Values estimated by a neural network for possibly hypothetical materials (not simulated directly)

Crystal & Symmetry & Theory & Result \\
\hline
VGa$_{4}$Fe$_{4}$Au$_{3}$ & R$\bar{3}$c, no. 167 & ML-DFT-r2SCAN & bare plasma frequency ω$_{pl}$ 3.50 eV \\
PdAuZn$_{6}$ & P4/mmm, no. 123 & ML-DFT-r2SCAN & bare plasma frequency ω$_{pl}$ 8.31 eV \\
YbAu$_{3}$Ga$_{7}$ & R$\bar{3}$c, no. 167 & ML-r2SCAN, from the Fermi surface & ⟨ω$_{p}$⟩ 3.67 eV \\
Ho$_{4}$NiMg & Cm, no. 8 & ML-DFT-r2SCAN & bare plasma frequency ω$_{pl}$ 1.90 eV \\
Zr5W4Zn & R3 & ML-DFT-r2SCAN & bare plasma frequency ω$_{pl}$ 3.23 eV \\
ZrMoRuPt & Pmmm, no. 47 & ML-DFT-r2SCAN & bare plasma frequency ω$_{pl}$ 5.65 eV \\
Nb$_{6}$Mo$_{5}$Fe & Immm, no. 71 & ML-DFT-r2SCAN & bare plasma frequency ω$_{pl}$ 5.01 eV \\
CrNi$_{2}$Pd$_{6}$ & Fmmm, no. 69 & ML-DFT-r2SCAN & bare plasma frequency ω$_{pl}$ 4.51 eV \\